Estimates for ideal, clean interfaces

{"compound": "CoAl (110) in contact with Y2Si2O7 (110)", "method": "ML-estimated r²SCAN+rVV10", "remark": "this method failed a lab check: a work of adhesion's change between two substrates", "ideal work of separation (W_sep) [J/m²]": 1}